According to ML-r2SCAN, Ir3Sr2Si in No. 166 has an absorption cross section per unit volume of a small sphere in water from 400 to 700 nm of 20 μm²/μm³.
According to ML-r2SCAN, Pd4Co5Zn in No. 123 has an absorption cross section per unit volume of a small sphere in water from 400 to 700 nm of 16 μm²/μm³.
At the ML-r2SCAN level, Hf2GeAu3 in P4mm shows an absorption cross section per unit volume of a small sphere in water from 400 to 700 nm of 10 μm²/μm³.
According to ML-r2SCAN, PdSmCa2 in No. 92 has an absorption cross section per unit volume of a small sphere in water from 400 to 700 nm of 39 μm²/μm³.
According to ML-r2SCAN, Ga10Fe7Co6Ir2 in P-3m1 has an absorption cross section per unit volume of a small sphere in water from 400 to 700 nm of 16 μm²/μm³.
At the ML-r2SCAN level, Sr4ZrMn3O13 in R3m shows an absorption cross section per unit volume of a small sphere in water from 400 to 700 nm of 3.7 μm²/μm³.
According to ML-r²SCAN+rVV10, NiCaAs in No. 38 has an absorption cross section per unit volume of a small sphere in water from 400 to 700 nm of 23 μm²/μm³.
According to ML-r²SCAN+rVV10, Pd2GeSe6 in No. 99 has an absorption cross section per unit volume of a small sphere in water from 400 to 700 nm of 17 μm²/μm³.
According to ML-r2SCAN, Zn5MgLa6 in No. 71 has an absorption cross section per unit volume of a small sphere in water from 400 to 700 nm of 19 μm²/μm³.
According to ML-r2SCAN, Pd2Dy7Te2 in No. 44 has an absorption cross section per unit volume of a small sphere in water from 400 to 700 nm of 21 μm²/μm³.
According to ML-r2SCAN, TbFe4Co7Ge5 in Cmmm has an absorption cross section per unit volume of a small sphere in water from 400 to 700 nm of 15 μm²/μm³.
According to ML-r2SCAN, Al2Pd2Ca in No. 129 has an absorption cross section per unit volume of a small sphere in water from 400 to 700 nm of 35 μm²/μm³.
According to ML-r2SCAN, Sr2Rh4AuSb3 in P-4m2 has an absorption cross section per unit volume of a small sphere in water from 400 to 700 nm of 24 μm²/μm³.
At the ML-r2SCAN level, Zn3Au2Cu3 in No. 63 shows an absorption cross section per unit volume of a small sphere in water from 400 to 700 nm of 24 μm²/μm³.
According to ML-r2SCAN, AlLa6Ge in No. 121 has an absorption cross section per unit volume of a small sphere in water from 400 to 700 nm of 16 μm²/μm³.
At the ML-r2SCAN level, Hf6P in No. 162 shows an absorption cross section per unit volume of a small sphere in water from 400 to 700 nm of 13 μm²/μm³.
According to ML-r2SCAN, SnGaCoCa in No. 38 has an absorption cross section per unit volume of a small sphere in water from 400 to 700 nm of 15 μm²/μm³.
At the ML-r2SCAN level, GaP4Ru6Pt in No. 160 shows an absorption cross section per unit volume of a small sphere in water from 400 to 700 nm of 12 μm²/μm³.
At the ML-r2SCAN level, Al2ZnGa2Cu15 in P4/mmm shows an absorption cross section per unit volume of a small sphere in water from 400 to 700 nm of 25 μm²/μm³.
At the ML-r2SCAN level, Fe7Zr2SiGe2 in No. 162 shows an absorption cross section per unit volume of a small sphere in water from 400 to 700 nm of 15 μm²/μm³.
According to ML-r2SCAN, InGaMg6 in No. 123 has an absorption cross section per unit volume of a small sphere in water from 400 to 700 nm of 7.1 μm²/μm³.
According to ML-r²SCAN+rVV10, Bi5Y6 in No. 12 has an absorption cross section per unit volume of a small sphere in water from 400 to 700 nm of 13 μm²/μm³.
According to ML-r2SCAN, YLuMn7Al6Ir in Cmm2 has an absorption cross section per unit volume of a small sphere in water from 400 to 700 nm of 15 μm²/μm³.
At the ML-r2SCAN level, IrTm2B6 in No. 55 shows an absorption cross section per unit volume of a small sphere in water from 400 to 700 nm of 11 μm²/μm³.